{"compound": "ferroelectric orthorhombic HfO₂", "system": "Er_Hf center, at the allowed chemical potentials that minimize its formation energy", "method": "ML-r²SCAN with HSE06 band edges", "remark": "further charges may be stable", "ΔHf (EF = E_VBM + Eg/2) [eV]": -0.43}
{"compound": "SnSb₂O₄", "space_group": "P4₂/mbc, #135", "system": "V_Sn center, at the allowed chemical potentials that minimize its formation energy", "method": "ML-r²SCAN with HSE06 band edges", "remark": "further charges may be stable", "ΔHf (EF = E_VBM + Eg/2) [eV]": 1.36}
{"compound": "As₃BiSnS₂", "space_group": "R3̄, #148", "system": "V_Bi center, at the allowed chemical potentials that minimize its formation energy", "method": "ML-r²SCAN with HSE06 band edges", "remark": "further charges may be stable", "ΔHf (EF = E_VBM + Eg/2) [eV]": 1.02}
{"compound": "double perovskite Ba₂NiWO₆", "system": "Ni_Ba center, at the allowed chemical potentials that minimize its formation energy", "method": "ML-r²SCAN with HSE06 band edges", "remark": "further charges may be stable", "ΔHf (EF = E_VBM + Eg/2) [eV]": 2.38}
{"compound": "Ag₂HgSnS₄", "space_group": "I4̄2m, #121", "system": "P_S center, at the allowed chemical potentials that minimize its formation energy", "method": "ML-r²SCAN with HSE06 band edges", "remark": "further charges may be stable", "ΔHf (EF = E_VBM + Eg/2) [eV]": 1.57}
{"compound": "InLa₂S₄Cl", "space_group": "P2₁, #4", "system": "V_Cl center, at the allowed chemical potentials that minimize its formation energy", "method": "ML-r²SCAN+rVV10 with HSE06 band edges", "remark": "further charges may be stable", "ΔHf (EF = E_VBM + Eg/2) [eV]": 0.47}
{"compound": "BSe", "space_group": "P6₃/mmc, #194", "system": "Hᵢ center", "method": "an ML model of the study of a defect (r²SCAN+rVV10, against HSE06's band edges)", "remark": "further charges may be stable", "formation energy of the defect with the Fermi level at mid-gap, under growth conditions that favour it [eV]": 2.35}
{"compound": "BaZnF₄", "space_group": "Cmc2₁, #36", "system": "Li_Zn center, at the allowed chemical potentials that minimize its formation energy", "method": "ML-r²SCAN with HSE06 band edges", "remark": "further charges may be stable", "ΔHf (EF = E_VBM + Eg/2) [eV]": -1.42}
{"compound": "Pb₄Zr₃TiO₁₂", "space_group": "I4mm, #107", "system": "Hᵢ center", "method": "an ML model of the study of a defect (r²SCAN, against HSE06's band edges, with one trapped carrier's self-interaction removed)", "remark": "further charges may be stable", "formation energy of the defect with the Fermi level at mid-gap, under growth conditions that favour it [eV]": 0.43}
{"compound": "Si", "space_group": "P6₃/mmc, #194", "system": "Hᵢ center, at the allowed chemical potentials that minimize its formation energy", "method": "ML-r²SCAN with HSE06 band edges", "remark": "further charges may be stable", "ΔHf (EF = E_VBM + Eg/2) [eV]": 2.26}
{"compound": "SnGe₂Si", "space_group": "I4̄2d, #122", "system": "Fe_Ge center", "method": "an ML model of the study of a defect (r²SCAN, against HSE06's band edges)", "remark": "further charges may be stable", "formation energy of the defect with the Fermi level at mid-gap, under growth conditions that favour it [eV]": 2.38}
{"compound": "SrZnAl2S5", "space_group": "C2/m", "system": "Al vacancy, in the growth that favours it most", "method": "ML-r²SCAN with HSE06 band edges", "remark": "further charges may be stable", "ΔHf (EF = E_VBM + Eg/2) [eV]": 1.11}